All results below come from a machine-learned surrogate that estimates what the named method would give; none is a calculation or measurement. Some random noise has been added.

This section concerns an adsorbed Au atom and one Cu atom adsorbed on the sheet side by side in monolayer MoS2, whose pair binding energy (neutral charge states, negative if unbound) in surrogate HSE06 is 1.9 eV.
Our surrogate HSE06 estimate of the pair binding energy (neutral charge states, negative if unbound) for HfO2 (P21/c) containing C substituting for Hf and the W interstitial as nearest neighbours is 3.7 eV.
Surrogate HSE06 puts the neutral-pair binding energy for one Al atom in an interstitial position in the first coordination shell of Co at a site normally held by W in WS2 (P63/mmc) at 2.0 eV.
The table lists the surrogate HSE06 defect binding energy (pair and separate parts all uncharged, positive means bound) for a defect pair in bulk hexagonal BN with Fe substituting for B next to the Cu_i defect as 1.90 eV.
With the surrogate HSE06 functional, the binding energy (drop in energy from two distant neutral defects to one neutral pair) for the Ru_Te substitutional defect next to an adsorbed Li atom in monolayer MoTe2 works out to about 1.59 eV.
The surrogate HSE06 data give the pair binding energy for a single Fe interstitial and a single Al vacancy in adjacent positions in the wurtzite AlN lattice (remark: all defects neutral) as 9.23 eV.
Question: For Ni at a site normally held by Cu paired with Ru at an interstitial site at nearest-neighbour distance in Cu2O (Pn-3m) (remark: all defects neutral), what is the defect-pair binding energy in surrogate HSE06? Answer: about 1.2 eV.
The surrogate HSE06 value of the binding energy (drop in energy from two distant neutral defects to one neutral pair) for a defect pair in GeO2 (P42/mnm) with an extra Pt atom between lattice sites next to C substituting for Ge is 3.9 eV.
In the surrogate HSE06 description of the first-neighbour pair formed by Sb at a site normally held by O and Nb substituting for Sn in rutile SnO2, the defect binding energy (pair and separate parts all uncharged, positive means bound) is 0.1 eV.
In surrogate HSE06, the binding energy (neutral pair relative to its separate neutral parts, positive if bound) associated with the nearest-neighbour pair of the Ag adatom and Ge at a site normally held by W in monolayer WS2 is 1.7 eV.
